Estimated by a model fitted to DFT

A single In atom replacing La and Mo occupying one La site on neighbouring sites in hexagonal La2O3 was studied in surrogate HSE06, where its binding energy when E_F lies at the conduction band's bottom equals -0.3 eV. Interstitial K as a nearest neighbour of Sb occupying one Zn site in wurtzite ZnO was studied in surrogate HSE06, where its E_B (neutral) equals -0.27 eV. Within surrogate HSE06, a nearest-neighbor pair of interstitial O and an extra, interstitial Mn atom in bixbyite In2O3 in Ia-3 is found to have a binding energy with pair and constituents neutral of 1.74 eV. A complex of vanadium in an interstitial position and a tin dopant on a hafnium site in hafnon (HfSiO4) was studied in ML-predicted HSE06, where its binding energy (positive if they attract) (Sn_Hf(-2) + vanadium_i(+1) → Sn_Hf–vanadium_i(-1)) equals 2.18 eV.